# Approximate values from a learned model for known or invented materials (not simulated directly)

compound; method; remark; W_sep [J m⁻²]
bilayer of TaTe4Br; ML-r2SCAN+rVV10; this method failed a lab check; 0.30
bilayer of Ti2PTe2; ML-r2SCAN+rVV10; this method failed a lab check; 0.37
bilayer of P2O3; ML-r2SCAN+rVV10; this method failed a lab check; 0.21
bilayer of TiTeS; ML-r2SCAN+rVV10; this method failed a lab check; 0.32
bilayer of PbAs2S4; ML-r2SCAN+rVV10; this method failed a lab check; 0.30
bilayer of ScOBr; ML-r2SCAN+rVV10; this method failed a lab check; 0.21
bilayer of OsMoSe4; ML-r2SCAN+rVV10; this method failed a lab check; 0.35
bilayer NbFeTe4; ML-r2SCAN+rVV10; this method failed a lab check; 0.36
bilayer LiCSO3F3; ML-r2SCAN+rVV10; this method failed a lab check; 0.14
bilayer of ThCrSe5; ML-r2SCAN+rVV10; this method failed a lab check; 0.36
bilayer of AgAsO3; ML-r2SCAN+rVV10; this method failed a lab check; 0.38
bilayer As2O3; ML-r2SCAN+rVV10; this method failed a lab check; 0.28
bilayer of Hf5As2I4; ML-r2SCAN+rVV10; this method failed a lab check; 0.32
bilayer of CaHCl; ML-r2SCAN+rVV10; this method failed a lab check; 0.36
bilayer of CoCl3; ML-r2SCAN+rVV10; this method failed a lab check; 0.21
bilayer In2Se; ML-r2SCAN+rVV10; this method failed a lab check; 0.41